Ba3 Sr1 in Immm, #71 by ML-r2SCAN (remark: without LO-TO splitting) → maximum zone-center phonon frequency (no LO-TO splitting) 116 cm⁻¹
Pb3 Sn1 in P-4m2, #115 by ML-r2SCAN → direction-averaged coefficient of linear thermal expansion (CLTE) at 300 K 10 10⁻⁶/K
B3 Pb1 Ta1 Y1 in P-3m1, #164 by ML-r2SCAN → E_f -0.6 eV/atom
Ti solute in Ni at 550 K by ML-r2SCAN → ΔG_seg at grain boundaries -0.4 eV
amorphous As12Si17S40Se31 by ML-r2SCAN+D3 (remark: a learned potential made the glass) → E_form -0.3 eV/atom
I1 Pb1 Sb1 Se1 Te1 (0001) surface in P321, #150 by ML-r2SCAN+rVV10 → valence band maximum below the vacuum level 5.7 eV
Sn4Sb in P41212 by ML-HSE06 → predicted energy band gap 0.3 eV
C14H13N5O5 in P-1, #2, substitutional protactinium impurity at the oxygen site by ML-HSE06 (remark: further charges may be stable) → E(+1/0) - E_VBM 1.7 eV
Al4 As3 Cu1 Te2 (103) surface in I-4m2, #119 by ML-r2SCAN → surface formation energy 0.7 J m-2
Mn6 O25 Si8 (100) surface in Pm-3m, #221 by ML-r2SCAN+rVV10 → valence band maximum below the vacuum level 6.8 eV
Br2 S2 Sr3 in R-3m, #166 by ML-r2SCAN+rVV10 → bulk modulus B 27 GPa
amorphous 77SiO2–14.9Al2O3–8HfO2 (mol%) by an ML model of a learned potential → density ρ 2.6 g cm⁻³